Properties predicted by machine learning for possibly hypothetical materials.

ML-r²SCAN+rVV10 gives Bi6Sn4Te5 in P-3m1 an estimated bandgap of 0.0 eV.